{"formula": "ordered Sr0.75Ca0.25F2", "sg": "No. 139", "xc": "ML-DFT-r2SCAN", "zero point energy [meV/atom]": 42}
{"formula": "Cs2LiAlH6", "sg": "No. 164", "xc": "ML-DFT-r2SCAN", "electron mass (in the ab plane) [m_e]": 0.4}
{"formula": "Al7P2S13", "sg": "No. 155", "xc": "ML-r2SCAN+rVV10", "transverse sound speed [km/s]": 3.2}
{"formula": "NaTbP2Se6", "sg": "No. 2", "case": "T = 300 K", "xc": "ML-DFT-r2SCAN", "median free path (heat carriers) [nm]": 14}
{"formula": "Y5Mg5Zr8Al2", "sg": "No. 194", "xc": "ML-DFT-r2SCAN", "resistivity times mean free path along best axis [×10⁻¹⁶ Ω m²]": 27}
{"formula": "terbium sesquisulfide", "sg": "No. 167", "xc": "ML-r2SCAN shifted to the HSE06 gap", "efficiency of an ideal solar cell 0.5 μm thick by direct absorption [%]": 1}
{"formula": "Ga3BN4", "sg": "P-43m", "case": "N vacancy, in the growth that favours it most", "xc": "ML-r2SCAN with HSE06 band edges", "remark": "further charges may be stable", "formation energy with Fermi level at valence band top (charge +2) [eV]": -1.0}
{"formula": "Ba3Ca2Cu5Au15", "sg": "P63", "xc": "ML-DFT-r2SCAN", "elastic constant (C12) [GPa]": 73}
{"formula": "CuZnCr4Se8", "sg": "No. 216", "xc": "ML-DFT-r2SCAN", "magnetisation [T]": 0.46}
{"formula": "Nb2MnGa3", "sg": "No. 166", "xc": "ML-DFT-r2SCAN", "rms Fermi velocity [×10⁵ m/s]": 2.5}
{"formula": "Cs2SiPuO6", "sg": "No. 225", "case": "T = 300 K", "xc": "ML-DFT-r2SCAN", "lattice thermal conductivity in 100 nm grains [W/(m K)]": 2.9}
{"formula": "CaSeO4", "sg": "I41/a", "case": "neutral Ca vacancy, Ca-rich", "xc": "ML-DFT-r2SCAN", "change of net moment [μB]": 1.5}